glassy Sc-doped SiO$_2$ (16 cation % Sc) by ML-r2SCAN meta-GGA (remark: a learned potential made the glass) -> predicted electronic gap counting tail states 4.58 eV
sillenite-type Bi$_{12}$GeO$_{20}$(100) on a cubic silicon(110) substrate, coincidence cell 2 by ML-r²SCAN+rVV10 with HSE06 band edges -> valence band offset of the film with respect to the substrate -1.96 eV
LaGd$_7$Sc$_8$B$_{48}$Ru$_8$ (I$\bar{4}$m2, no. 119), (112) face by ML-DFT-LDA -> electron work function 4.09 eV
glassy yttrium-sulfur (7 at.% Y and 93 at.% S) by ML-r2SCAN meta-GGA (remark: a learned potential made the glass) -> static relative permittivity 5.88
RbPrSiSe$_4$ (P2$_1$, no. 4), neutral vacant selenium site, at the Se-rich extreme by ML-r2SCAN meta-GGA -> formation enthalpy 2.46 eV
KThBr6 (R-3), (11-20) surface by an ML model of the study of adsorption in HSE06+D4 (starting from r²SCAN's structures) -> adsorption energy of hydrogen from HSE06 with the D4 dispersion correction 0.95 eV
CuAu(101) on C-ended MoC(0001) (tungsten carbide structure) by ML-r²SCAN+rVV10 (remark: this method failed a lab check) -> work of interfacial separation per unit area 3.38 J/m^2
glassy Zr-Nb-La-O (cation ratio Zr:Nb:La = 61:30:9) by ML-r²SCAN+rVV10 (remark: a learned potential made the glass) -> density (d) 5.36 g cm⁻³